| Crystal | Space group | Case | Functional | Remark | Charge-state transition level (+1/0) referenced to the VBM [eV] |
|---|---|---|---|---|---|
| Ba3O2At2 | C2/m, no. 12 | barium antisite on the astatine site (Ba_At) | ML-HSE06 | further charges may be stable | 2.70 |
| Ca5Si2N6 | C2/m, no. 12 | interstitial nitrogen (N_i) | ML-r2SCAN with HSE06 band edges | further charges may be stable | 0.74 |